These calculated values have been blurred a little, so none is exact

Calculations on Si on Ga's site next to a vacancy of N in wurtzite GaN (P63mc) with approximate HSE06 yield a binding energy of the complex for (Si_Ga–V_N)[+2] from Si_Ga[+1] + V_N[+1] (positive = bound) of -1.09 eV.